Calculated results with some random noise added

* quartz (SiO2) in P3221, As on the Si site beside an Al atom occupying a Si site: approximate HSE06 energy lowering upon pairing, Al_Si(-1) + As_Si(-1) → Al_Si–As_Si(-2) -0.94 eV
* monoclinic HfO2 in P21/c, Zr_Hf substitution beside silicon substituting for hafnium: approximate HSE06 fixed-charge binding energy (q = 0) -0.27 eV
* monoclinic ZrO2, N on O's site next to Ti on Zr's site: approximate HSE06 (remark: N_O–Ti_Zr(+7) may not be converged; the host may rearrange around Ti_Zr(+2)) binding energy (Fermi level at the host's own trapped hole's level) 0.73 eV
* β-Si3N4, first-neighbour pair formed by a single Ge atom replacing Si and substitutional C on the Si site: approximate HSE06 binding energy (positive if they attract) (C_Si(+1) + Ge_Si(0) → C_Si–Ge_Si(+1)) -0.07 eV
* Si-I, substitutional Ge on the Si site next to N on the Si sublattice: approximate HSE06 Fermi-level-dependent binding energy at mid-gap 0.26 eV
* wurtzite GaN in P63mc, complex of Li substituting for Ga and Zn at a Ga site: approximate HSE06 (remark: the host may rearrange around Li_Ga–Zn_Ga(+1); a lower state of Li_Ga–Zn_Ga(+1) may be missing) stabilization energy of the pair in Li_Ga(+1) + Zn_Ga(0) → Li_Ga–Zn_Ga(+1) 1.63 eV
* 4H-SiC, nearest-neighbour configuration of a single Mg atom replacing Si and the B_Si substitutional defect: approximate HSE06 (remark: B_Si–Mg_Si can rearrange into a lower defect) Fermi-level-dependent binding energy at the conduction band's bottom -0.19 eV
* α-Al2O3 in R-3c, zinc in place of one aluminum atom beside titanium replacing an aluminum atom: approximate HSE06 binding energy (attraction positive) for Ti_Al(0) + Zn_Al(-1) → Ti_Al–Zn_Al(-1) 0.05 eV